Surrogate-model predictions

| compound | symmetry | system | functional | result |
|---|---|---|---|---|
| magnesium oxide | Fm-3m | nearest-neighbor P_O–Se_O pair | surrogate HSE06 | pair binding energy for P_O′ + Se_O^× ⇌ (P_O–Se_O)′ (isolated defects minus complex) 0.27 eV |
| beta-Ga2O3 | C2/m | Ta on Ga's site next to Zr on Ga's site | ML-estimated HSE06 | pair binding energy for Ta_Ga^× + Zr_Ga^• ⇌ (Ta_Ga–Zr_Ga)^• (isolated defects minus complex) 0.18 eV |